Estimated by a model fitted to DFT

ML-estimated HSE06 predicts that the B_Al substitutional defect immediately neighbouring a single Fe atom replacing Al in w-AlN has an energy lowering upon pairing, B_Al(+1) + Fe_Al(0) → B_Al–Fe_Al(+1) of 0.32 eV.
estimated HSE06 gives one F atom in place of a host O atom adjacent to one P atom in place of a host Al atom in α-Al2O3 (space group R-3c) a fixed-charge binding energy for F_O(-1) + P_Al(-4) → F_O–P_Al(-5) of 3.1 eV.
estimated HSE06 predicts that the Sb_Zr-Si_O pair in HfZrO4 (space group Pc) (an ordered alloy) has a neutral-state association energy of 2.27 eV.
ML-HSE06 gives Ti on W's site next to W on Se's site in 2H-WSe2 (space group P63/mmc) (remark: shallow levels aren't counted) a ε(0/-1) − E_V of 0.26 eV.
ML-predicted HSE06 gives gallium on the zirconium site paired with a zirconium vacancy in monoclinic ZrO2 a pair binding energy (Ga_Zr(-1) + v_Zr(0) → Ga_Zr–v_Zr(-1)) of 0.65 eV.
ML-r2SCAN predicts that Lu_Ga bound to a nearest-neighbour Ga vacancy in the -3 charge state in GaN (space group P63mc) (wurtzite) has a migration energy of 2.44 eV.
surrogate r2SCAN predicts that interstitial C diffusion in HfSiO4 (space group I41/amd) (zircon-type, charge 0) has a hopping barrier for long-range diffusion of 1.73 eV.
surrogate HSE06 gives interstitial Fe next to interstitial Li in polar orthorhombic HfO2 (remark: shallow levels aren't counted) a ε(+2/+1) above the valence band maximum of 3.38 eV.
ML-HSE06 predicts that the Lu_Cu-Na_i pair in cuprite Cu2O has a binding energy (positive if they attract) (Fermi level at the valence band's top) of -1.73 eV.
estimated HSE06 gives a nearest-neighbor pair of interstitial nickel and a tantalum atom occupying a titanium site in tetragonal SrTiO3 a binding energy, neutral complex from neutral partners of -0.03 eV.
estimated HSE06 predicts that O substituting for Si directly beside the Ni_i defect in diamond cubic Si (space group Fd-3m) has a binding energy of the complex formed via O_Si(+2) + Ni_i(0) → O_Si–Ni_i(+2) of 0.46 eV.
surrogate HSE06 gives an extra, interstitial Mn atom beside O replacing a Si atom in 4H-SiC (remark: shallow levels aren't counted) a ε(+3/+2) referenced to the valence band edge of 0.46 eV.
estimated HSE06 gives a nearest-neighbor pair of substitutional Sr on the C sublattice and a Sn_C substitution in diamond a binding energy for Sn_C(0) + Sr_C(-2) → Sn_C–Sr_C(-2) of 0.53 eV.
ML-predicted HSE06 gives Zr on Ce's site next to interstitial Cu in fluorite CeO2 (remark: shallow levels aren't counted) a transition level above valence band (+2/+1) of 1.88 eV.
estimated HSE06 gives a complex of silicon on the gallium site and interstitial sodium in β-Ga2O3 (space group C2/m) a binding energy (attraction positive) for Si_Ga(+1) + Na_i(+1) → Si_Ga–Na_i(+2) of -0.39 eV.
ML-predicted HSE06 gives a complex of Al on the B site and a Zn atom occupying a B site in zinc-blende BAs (remark: shallow levels aren't counted) a transition level above valence band (+1/-1) of 0.18 eV.